Formula	Space group	Method	Luminous transmittance T<sub>lum</sub> for a 10 nm thin film [%]
RhSc<sub>5</sub>	Cmc2<sub>1</sub>, no. 36	ML-r2SCAN meta-GGA	31